# Properties predicted by machine learning for real and hypothetical materials (not calculations)

trigonal LiBa6ScTe4S6 (space group P-3, No. 147) by ML-r²SCAN+rVV10 => electron band mass 0.6 m₀
SrAl2C2 (space group P-3m1) by ML-DFT-r2SCAN => electron band mass 0.4 m₀
monoclinic K7RbMg2F12 (potassium rubidium magnesium fluoride) (space group C2/c, No. 15) by ML-r²SCAN+U => electron band mass 0.6 m₀
RbTl3Se2 (space group C2/m) by ML-r²SCAN+rVV10 => electron band mass 0.4 m₀
tetragonal Cs(NH3)2NH2 (space group I41/amd, No. 141) by ML-r²SCAN+rVV10 => electron band mass 0.5 m₀
triclinic C9H12CuN4O4 (space group P-1, No. 2) by ML-r²SCAN+rVV10 => electron band mass 25 m₀
monoclinic Tl2ReBr2F4 (space group C2/m, No. 12) by ML-r²SCAN+rVV10 => electron band mass 13 m₀
Li2VFeNi3O9 (space group P21) by ML-r²SCAN+U => electron band mass 2.7 m₀
monoclinic Cs2GaInSe4 (cesium gallium indium selenide) (space group C2, No. 5) by ML-r²SCAN+rVV10 => electron band mass 0.4 m₀
monoclinic K2(OH)Br (space group P21/m, No. 11) by ML-DFT-r2SCAN => electron band mass 0.4 m₀
tetragonal ScGaWO6 (scandium gallium tungsten oxide) (space group P42nm, No. 102) by ML-DFT-r2SCAN => electron band mass 1.6 m₀
monoclinic SrAl2GeO6 (space group C2/m, No. 12) by ML-DFT-r2SCAN => electron band mass 0.5 m₀
rhombohedral actinium sesquioxide (Ac2O3) (space group R-3c, No. 167) by ML-DFT-r2SCAN => electron band mass 0.4 m₀
triclinic Ba2B5O9Cl·H2O (space group P1, No. 1) by ML-DFT-r2SCAN => electron band mass 0.6 m₀
monoclinic Ac2Re4ClO16F (space group P21, No. 4) by ML-DFT-r2SCAN => electron band mass 12 m₀
monoclinic Ba4CaTeSe4 (space group C2/m, No. 12) by ML-DFT-r2SCAN => electron band mass 0.4 m₀
monoclinic Se19H15NOS2 (space group P21, No. 4) by ML-r²SCAN+rVV10 => electron band mass 2.1 m₀
HfGeTe3 (space group Pnma) by ML-r²SCAN+rVV10 => electron band mass 0.5 m₀
orthorhombic Cs4Mg3Cl10 (cesium magnesium chloride) (space group Cmce, No. 64) by ML-r²SCAN+rVV10 => electron band mass 0.4 m₀
rhombohedral C11H7NTe2 (space group R-3, No. 148) by ML-r²SCAN+rVV10 => electron band mass 2.7 m₀
monoclinic Mg(SCN)2·4H2O (space group P21/c, No. 14) by ML-r²SCAN+rVV10 => electron band mass 1.6 m₀
K3In3Cu2SiS13 (space group P-1) by ML-DFT-r2SCAN => electron band mass 1.2 m₀
orthorhombic Mg4Si2O7(OH)2·H2O (space group Imm2, No. 44) by ML-r²SCAN+rVV10 => electron band mass 0.5 m₀
NiAl3O6 (space group P1) by ML-DFT-r2SCAN => electron band mass 6 m₀
triclinic Ba8Cr7SbF40 (space group P1, No. 1) by ML-DFT-r2SCAN => electron band mass 19 m₀
triclinic TiVO4(OH) (space group P-1, No. 2) by ML-r²SCAN+U => electron band mass 3 m₀
trigonal ZnPtNpO6 (zinc platinum neptunium oxide) (space group P-31c, No. 163) by ML-r²SCAN+U => electron band mass 6 m₀
rhombohedral NaCeBe2H8 (sodium cerium beryllium hydride) (space group R-3, No. 148) by ML-DFT-r2SCAN => electron band mass 42 m₀
K3Ce2NpSe6 (space group C2/m) by ML-r²SCAN+rVV10 => electron band mass 4 m₀
monoclinic B3Ce2NpSe6 (space group C2/m, No. 12) by ML-DFT-r2SCAN => electron band mass 2.4 m₀
orthorhombic YMoO3 (yttrium molybdenum oxide) (space group Pnma, No. 62) by ML-r²SCAN+U => electron band mass 1.4 m₀
C8H18BBr2NO2 (space group P-1) by ML-r²SCAN+rVV10 => electron band mass 4 m₀